Ag₂NbO₃ [Pmma] was studied in ML-DFT-r2SCAN, where its bulk modulus K equals 122 GPa.
Gd6Zr3MnRu2 [P4/mmm] was studied in ML-DFT-PBEsol, where its bulk modulus K equals 69 GPa.
Within ML-DFT-r2SCAN, Ta₂Al₃C₄ [P6₃/mmc] is found to have a bulk modulus K of 234 GPa.
MnVCl₄ [Imma] was studied in ML-r2SCAN+U+rVV10, where its bulk modulus K equals 28 GPa.
Within ML-DFT-r2SCAN, ordered Mg₀.₅Zn₀.₅FeGeSb₅ [P4/mmm] is found to have a bulk modulus K of 59 GPa.
Within ML-DFT-r2SCAN, Bi₄NaGeIr₇Te₃Se₈ [R3] is found to have a bulk modulus K of 116 GPa.
Sc₅Ni₄Au [P4/mmm] was studied in ML-r2SCAN+rVV10, where its bulk modulus K equals 119 GPa.
Within ML-r2SCAN+U, CaCuIrO₅ [P1̄] is found to have a bulk modulus K of 101 GPa.
Sr₈Ga₉Co₃As₄Pd₁₆ [P4̄m2] was studied in ML-DFT-r2SCAN, where its bulk modulus K equals 88 GPa.
Within ML-DFT-r2SCAN, Ba₂Ga₃Al₆ [P6̄2m] is found to have a bulk modulus K of 55 GPa.
TiSiSb₂O₃F₁₂ [P1̄] was studied in ML-r2SCAN+rVV10, where its bulk modulus K equals 25 GPa.
Sc₂Si₄Os₅Au₄ [C2/m] was studied in ML-DFT (LDA), where its bulk modulus K equals 211 GPa.
SrAcFeTaO₆ [P1] was studied in ML-r2SCAN+U, where its bulk modulus K equals 150 GPa.
Within ML-DFT-r2SCAN, Ti₂NbZn₂ [P1̄] is found to have a bulk modulus K of 123 GPa.
Ta6Ti2V4Rh3 [P4/mmm] was studied in ML-DFT-r2SCAN, where its bulk modulus K equals 203 GPa.
PIr₄PtRhC [P1] was studied in ML-DFT-r2SCAN, where its bulk modulus K equals 291 GPa.